Formula  Space group  System  Theory  Remark  Result
ZnBe4Se4O  P2_1  -  ML-r2SCAN+rVV10, without spin-orbit coupling, over all directions  -  conduction-band effective mass 0.41 m0
Sc3MgN  Pm-3m  -  ML-r2SCAN  -  bulk modulus 94 GPa
TiC(100) contact to 1L BiOBr  -  -  ML-r2SCAN+rVV10 with HSE06 band edges  this method failed a lab check  electron injection barrier -0.20 eV
CdCl2(0001) deposited on SrMg2As2(0001)  -  -  ML-r2SCAN+rVV10 with HSE06 band edges  -  valence-band edge of the film above that of the substrate -4.69 eV
Mn4Fe3CuAs4  P4/nmm  -  ML-r2SCAN  -  estimated band-gap energy 0.00 eV
In0.0625Ga0.9375As/Al0.4375Ga0.5625As on Ge(110)  -  -  ML-HSE06+SOC  this method failed a lab check  valence-band edge of the first layer above that of the second layer 0.29 eV
MgCd3Ge2S6  P2_1/c  (100) facet  ML-r2SCAN  -  ionization energy 5.60 eV
Mn4GeSe8  R-3m  (0001) facet  ML-PBEsol  -  surface energy 0.24 J/m2
ZnSiO3  C2/c  Si/Zn site exchange, charge: 0  ML-r2SCAN  -  formation energy of a close antisite pair 2.26 eV
alpha-Cr  -  isolated Co impurity  ML-r2SCAN  -  solution energy E_sol (elemental solute reference) 0.55 eV
CeV2Cd4Ag6O20  I-4m2  -  ML-HSE06  -  estimated band-gap energy 1.38 eV
glassy SiBAlOxNy (Si:B:Al = 78:12:10, O:N = 59:41)  -  -  ML-r2SCAN+rVV10  a learned potential made the glass  ρ 2.59 g/cm³